Estimated by a model fitted to DFT

{"formula": "Ir4Si5 (001) (P2_1/m)/Pb (111) (Fm-3m) interface", "xc": "estimated r2SCAN+rVV10", "W_sep [J m⁻²]": 2.03}
{"formula": "Cu2WS4 (001) (I-42m)/GaSb (100) (F-43m) interface", "xc": "estimated r2SCAN+rVV10", "W_sep [J m⁻²]": 0.28}